Values estimated by a neural network for real and hypothetical materials (not calculations):

With ML-r²SCAN, we obtain for EuNiGe3 (I4mm) (remark: without LO-TO splitting) a highest zone-center phonon frequency of 252 cm⁻¹.
With ML-r2SCAN+rVV10, we obtain for Sr₄TeSe₂S (P4̄m2) (remark: without LO-TO splitting) a highest zone-center phonon frequency of 199 cm⁻¹.
With ML-r²SCAN, we obtain for Mg₄AlHo (Pbam) (remark: without LO-TO splitting) a highest zone-center phonon frequency of 328 cm⁻¹.
With ML-r2SCAN+rVV10, we obtain for Tl₃MgB₂F₁₁ (C2/c) (remark: without LO-TO splitting) a highest zone-center phonon frequency of 1093 cm⁻¹.
With ML-r²SCAN, we obtain for La2ScTa4Ag5O17 (P-1) (remark: without LO-TO splitting) a highest zone-center phonon frequency of 841 cm⁻¹.
Calculations on Pu₂BaF₈ (P1̄) with ML-r2SCAN+U (remark: without LO-TO splitting) yield a highest zone-center phonon frequency of 438 cm⁻¹.
With ML-r²SCAN, we obtain for BaNbP₂O₈ (C2/m) (remark: without LO-TO splitting) a highest zone-center phonon frequency of 1178 cm⁻¹.
Calculations on Mn₂TiO₄ (manganese orthotitanate) (I4₁/amd) with ML-r2SCAN+U (remark: without LO-TO splitting) yield a highest zone-center phonon frequency of 756 cm⁻¹.
With ML-r2SCAN+U, we obtain for YMg₁₂Si₇Pt₄O₃₂ (P2) (remark: without LO-TO splitting) a highest zone-center phonon frequency of 1031 cm⁻¹.
Calculations on RuTlCs₂F₆ (Fm3̄m) with ML-r²SCAN (remark: without LO-TO splitting) yield a highest zone-center phonon frequency of 544 cm⁻¹.
With ML-r2SCAN+rVV10, we obtain for NaGaTe2 (I4/mcm) (remark: without LO-TO splitting) a highest zone-center phonon frequency of 231 cm⁻¹.
With ML-r2SCAN+rVV10, we obtain for BaIr4Se8 (C2/m) (remark: without LO-TO splitting) a highest zone-center phonon frequency of 273 cm⁻¹.
With ML-r²SCAN, we obtain for Sr5Al2Si3O14 (C2/c) (remark: without LO-TO splitting) a highest zone-center phonon frequency of 1040 cm⁻¹.
Calculations on AlLiNaF₅ (C2/c) with ML-r²SCAN (remark: without LO-TO splitting) yield a highest zone-center phonon frequency of 695 cm⁻¹.
With ML-r²SCAN, we obtain for Li4Zr3S4O4 (R-3m) (remark: without LO-TO splitting) a highest zone-center phonon frequency of 656 cm⁻¹.
With ML-r²SCAN, we obtain for Cd3PCl3 (Pm) (remark: without LO-TO splitting) a highest zone-center phonon frequency of 367 cm⁻¹.
With ML-r²SCAN, we obtain for ScYOTe₂ (P4/nmm) (remark: without LO-TO splitting) a highest zone-center phonon frequency of 497 cm⁻¹.
With ML-r2SCAN+U, we obtain for Co(BO)₂(PO₄)₂·4H₂O (P1̄) (remark: without LO-TO splitting) a highest zone-center phonon frequency of 3656 cm⁻¹.
Calculations on Pd₄Ni₄CuGa₈ (Cmcm) with ML-r²SCAN (remark: without LO-TO splitting) yield a highest zone-center phonon frequency of 255 cm⁻¹.
With ML-r2SCAN+rVV10, we obtain for Hg₂WO₄ (mercurous tungstate) (C2/c) (remark: without LO-TO splitting) a highest zone-center phonon frequency of 906 cm⁻¹.
With ML-r2SCAN+U, we obtain for La₂CoS₂O₁₄Ge₂ (P1̄) (remark: without LO-TO splitting) a highest zone-center phonon frequency of 1161 cm⁻¹.
Calculations on Sr2MoZrO6 (I4/m) with ML-r2SCAN+U (remark: without LO-TO splitting) yield a highest zone-center phonon frequency of 807 cm⁻¹.
Calculations on MnBaP₂O₇ (P1̄) with ML-r2SCAN+U (remark: without LO-TO splitting) yield a highest zone-center phonon frequency of 1190 cm⁻¹.
With ML-r2SCAN+rVV10, we obtain for PdGaErSr₂Se₇ (Cmmm) (remark: without LO-TO splitting) a highest zone-center phonon frequency of 290 cm⁻¹.